Properties predicted by machine learning for materials that may not exist (not simulated directly)

Within ML-HSE06, Rb4BiPa3O12 (space group Im-3m) is found to have a predicted energy band gap of 2.77 eV. Within ML-HSE06, Ba2SrZnSb2F2 (space group Pm) is found to have a predicted energy band gap of 1.00 eV. Cs10CuO5(N3)5F (space group P1) was studied in ML-GW (G0W0@HSE06), where its predicted energy band gap equals 3.49 eV. ordered Hf0.5Zr0.5Mg2Zn2Pd3Au3 (space group P2/c) was studied in ML-HSE06, where its predicted energy band gap equals 0.00 eV. Within ML-HSE06, Ti13Ga3Mo2N20 (space group P-6m2) is found to have a predicted energy band gap of 0.00 eV. MgSiO2(CO3) (space group C2) was studied in ML-HSE06, where its predicted energy band gap equals 6.74 eV. Within ML-G0W0 with spin-orbit coupling, Ca2Pt3O8 (space group Pnma) is found to have a predicted energy band gap of 2.70 eV. Within ML-HSE06, SrZrAlN3 (space group P21) is found to have a predicted energy band gap of 3.55 eV. Sr2BiNbO6 (space group P21/c) was studied in ML-G0W0 with spin-orbit coupling, where its predicted energy band gap equals 3.26 eV. Within ML-HSE06, Co2As2O7 (space group Fd-3m) is found to have a predicted energy band gap of 2.72 eV. Sr3CoRu2O9 (space group Cmcm) was studied in ML-HSE06, where its predicted energy band gap equals 1.95 eV. SiLa31CN31 (space group Pbcm) was studied in ML-HSE06, where its predicted energy band gap equals 0.84 eV. Sr3LaNb2ZnN7 (space group P21/m) was studied in ML-HSE06, where its predicted energy band gap equals 2.74 eV. Within ML-HSE06, K2MoO2S2 (space group C2/c) is found to have a predicted energy band gap of 2.93 eV. Within ML-HSE06, K2PtBr3F (space group R3m) is found to have a predicted energy band gap of 2.85 eV. Within ML-GW (G0W0@r2SCAN), PbZn7(O2)8 (space group R-3) is found to have a predicted energy band gap of 3.71 eV. Ba4Al12Cd2Se2O29 (space group P3) was studied in ML-evGW0, where its predicted energy band gap equals 5.40 eV. Within ML-HSE06, C12H26Pb2N2O4Pd (space group P-1) is found to have a predicted energy band gap of 4.28 eV. Within ML-HSE06, KRbZnSn (space group P21/m) is found to have a predicted energy band gap of 0.71 eV. Within ML-GW (G0W0@r2SCAN), KNaSmTaO5 (space group P1) (remark: 4f levels left out) is found to have a predicted energy band gap of 6.16 eV. Ba2NCl (space group R-3m) was studied in an ML model of an optimally tuned hybrid with spin-orbit coupling, where its predicted energy band gap equals 2.30 eV. BaMo4O8(PO4)2 (space group I-42m) was studied in ML-HSE06, where its predicted energy band gap equals 2.69 eV. MnAl6Zn3S14 (space group Pa-3) was studied in ML-HSE06, where its predicted energy band gap equals 1.44 eV. K2USnSe4 (space group P2/m) was studied in ML-G0W0 with spin-orbit coupling, where its predicted energy band gap equals 1.49 eV.